Surrogate-model predictions for materials that may not exist.

With ML-r2SCAN, we obtain for LaPtAl [Pnma] a −Re(ε)/Im(ε) at a wavelength of 633 nm of 0.12.
With ML-r2SCAN, we obtain for Ga2PtZn2 [C2/m] a −Re(ε)/Im(ε) at a wavelength of 633 nm of 0.39.
Calculations on Pt7InP2 [I4/mmm] with ML-r2SCAN yield a −Re(ε)/Im(ε) at a wavelength of 633 nm of 0.08.
With ML-r2SCAN, we obtain for AcMgIrNi2 [Imm2] a −Re(ε)/Im(ε) at a wavelength of 633 nm of 0.13.
Calculations on Li5Ni5Bi6 [P3112] with ML-r2SCAN yield a −Re(ε)/Im(ε) at a wavelength of 633 nm of 0.15.
Calculations on Cr2Co4Hg3Pt3 [Pmc21] with ML-r2SCAN yield a −Re(ε)/Im(ε) at a wavelength of 633 nm of 0.20.
Calculations on LaZnIn3 [I-4m2] with ML-r2SCAN yield a −Re(ε)/Im(ε) at a wavelength of 633 nm of 0.08.
Calculations on Ba4MgTi6Al17Mo9 [Pc] with ML-r2SCAN yield a −Re(ε)/Im(ε) at a wavelength of 633 nm of 0.02.
Calculations on LaRh5 [P6/mmm] with ML-r2SCAN yield a −Re(ε)/Im(ε) at a wavelength of 633 nm of 0.61.
With ML-r2SCAN, we obtain for Y4Zr2GaNO5 [Pm] a −Re(ε)/Im(ε) at a wavelength of 633 nm of 0.05.
Calculations on Ga4SHfO [Cmcm] with ML-r2SCAN yield a −Re(ε)/Im(ε) at a wavelength of 633 nm of 0.17.
With ML-r2SCAN, we obtain for Lu2Hf4In8TcAg2 [P4/nmm] a −Re(ε)/Im(ε) at a wavelength of 633 nm of 0.04.
With ML-r2SCAN, we obtain for La12Hf2NiSb2Pd [I4/mmm] a −Re(ε)/Im(ε) at a wavelength of 633 nm of 0.40.
Calculations on Ba10Sr15Mg2Ge [Pm] with ML-r2SCAN yield a −Re(ε)/Im(ε) at a wavelength of 633 nm of 0.81.
Calculations on MgAu3Co [Pmmm] with ML-r2SCAN yield a −Re(ε)/Im(ε) at a wavelength of 633 nm of 0.53.
With ML-r2SCAN, we obtain for Sr11ScAl9Zn8In2 [Cm] a −Re(ε)/Im(ε) at a wavelength of 633 nm of 0.18.
With ML-r2SCAN, we obtain for Li2Y4Mg4ZnNi10 [Cmmm] a −Re(ε)/Im(ε) at a wavelength of 633 nm of 0.51.
Calculations on SrIrZn [P4/nmm] with ML-r2SCAN yield a −Re(ε)/Im(ε) at a wavelength of 633 nm of 0.04.
Calculations on ordered ScIn0.5Ga0.5 [Fm-3m] with ML-r2SCAN yield a −Re(ε)/Im(ε) at a wavelength of 633 nm of 0.06.
Calculations on cubic Laves phase YbRh2 with ML-r2SCAN yield a −Re(ε)/Im(ε) at a wavelength of 633 nm of 0.66.
With ML-r2SCAN, we obtain for Sc2HfGa9 [P4/mmm] a −Re(ε)/Im(ε) at a wavelength of 633 nm of 0.13.
With ML-r2SCAN, we obtain for La3Mg5Sc4Zn4Pt8 [Pm] a −Re(ε)/Im(ε) at a wavelength of 633 nm of 0.37.
Calculations on In2Si3 [P-3m1] with ML-r2SCAN yield a −Re(ε)/Im(ε) at a wavelength of 633 nm of 0.11.
With ML-r2SCAN, we obtain for Mg2Co2Ga [P4/mbm] a −Re(ε)/Im(ε) at a wavelength of 633 nm of 0.05.
Calculations on La2PtZn6 [P-3m1] with ML-r2SCAN yield a −Re(ε)/Im(ε) at a wavelength of 633 nm of 0.45.
Calculations on OsTi7 [Im-3m] with ML-r2SCAN yield a −Re(ε)/Im(ε) at a wavelength of 633 nm of 0.04.
With ML-r2SCAN, we obtain for La3NiAu2 [C2/m] a −Re(ε)/Im(ε) at a wavelength of 633 nm of 0.56.
Calculations on Tl2In2Sn [C2/c] with ML-r2SCAN yield a −Re(ε)/Im(ε) at a wavelength of 633 nm of 1.34.
With ML-r2SCAN, we obtain for Pd2Ag3Ge2 [Imma] a −Re(ε)/Im(ε) at a wavelength of 633 nm of 0.43.
Calculations on Zr2Zn15Ga2 [R-3m] with ML-r2SCAN yield a −Re(ε)/Im(ε) at a wavelength of 633 nm of 0.00.
Calculations on Au5Ge8 [I-43m] with ML-r2SCAN yield a −Re(ε)/Im(ε) at a wavelength of 633 nm of 0.38.
With ML-r2SCAN, we obtain for Ba3Sc3Nb2Sn9Rh2 [I-4m2] a −Re(ε)/Im(ε) at a wavelength of 633 nm of 0.02.